All values below are estimates from a machine-learned model of what the named method would give, not calculations or measurements. Some random noise has been added.

For MgF2(100) (rutile structure) covered first with 0.60 ML of H and then with Cu(111) (remark: not checked against measurements), the relaxed film-substrate work of separation expected from ML-estimated r2SCAN is about 0.1 J/m².
This section concerns one Fe atom in an interstitial position adjacent to Ni substituting for Ga in zinc-blende GaSb, whose binding energy (cost of moving the two defects far apart, all species neutral) in ML-estimated HSE06 is 1.4 eV.
Property: relaxed separation work; system: the W(110)-on-Fe2P-type Pd2Si(11-21) interface carrying F at 12.2 atoms per nm² (remark: this method has passed no lab check, and failed one on pairs that react); ML-estimated r2SCAN+rVV10 value: 0.51 J/m².
Turning to an interstitial Mo atom trapped by a vacant site bordered by three N in substitutional positions in Ge, the ML-estimated HSE06 interstitial detachment energy (cost of moving the added interstitial far from the cluster, all species neutral) amounts to 3.28 eV.
For the nearest-neighbour pair of the vanadium interstitial and Mo at a site normally held by Ti in SrTiO3, the pair binding energy (energy of the isolated neutral defects minus that of the neutral pair) at the ML-estimated HSE06 level of theory is 3.0 eV.
In this work, the relaxed work of separation for the Nb(110)/HfO2(210) (polar orthorhombic hafnia structure) interface after the addition of an amount of F equivalent to 0.87 ML (remark: not checked against measurements) at the ML-estimated r2SCAN level is about 0.6 J/m2.
Result for a defect pair in Ge with the Co_Ge substitutional defect next to Ba occupying one Ge site, ML-estimated HSE06 level, binding energy (energy released when two neutral defects form a neutral pair): about 1.60 eV.
If ML-estimated r2SCAN is used for a film of Cu(111) on LiNbO3(11-20) (lithium niobate structure) with 3.7 B atoms per square nanometre at the interface (remark: not checked against measurements), the resulting relaxed separation work (lower of the values for leaving the impurity on the film or on the substrate) is 1.0 J/m².
Based on ML-estimated r2SCAN, the minimum segregation energy (interface minus semiconductor interior, at the most favourable site) for an extra Fe atom between lattice sites at the buried interface of HfGe-covered Si(111) (remark: an idealized interface) is estimated at about -2.12 eV.
Based on ML-estimated HSE06, the neutral-pair binding energy for Pd occupying one Si site directly beside C at a site normally held by Ge in SiGe, ordered as zinc blende (the real alloy is random) is estimated at 0.8 eV.
For the pairing energy (isolated neutral defects minus neutral pair, positive if bound) of the nearest-neighbour pair of the Zr_Si substitutional defect and Zn substituting for Ge in SiGe, ordered as zinc blende (the real alloy is random), ML-estimated HSE06 yields 0.84 eV.
As for the Fe interstitial attached to a complex of one vacancy and one Se on adjoining lattice sites in silicon, the sequential binding energy (energy with which the preformed neutral cluster holds one further neutral interstitial) with ML-estimated HSE06 comes out at 3.5 eV.
Note that the ML-estimated r2SCAN+rVV10 impurity-modified work of separation for the Mo(110)/Pd-ended PdCoO2(0001) (delafossite structure) junction incorporating an amount of B equivalent to 1/2 ML (remark: this method has passed no lab check, and failed one on pairs that react) is 5.58 J/m2.
With ML-estimated r2SCAN+rVV10, the relaxed film-substrate work of separation for an interface holding an amount of S equivalent to 0.87 ML between Rh(111) and IrO2(101) (rutile structure) (remark: this method has passed no lab check, and failed one on pairs that react) is 1.0 J/m2.
Note on one vanadium atom in an interstitial position at the junction of ScNi2Ga and Si(110) (remark: an idealized interface): dopant segregation energy with ML-estimated r2SCAN is -2.1 eV.
